Formula; Space group; Theory; Effective mass (holes) [mₑ]
HgTiO3; C2/c; ML-r²SCAN; 2.09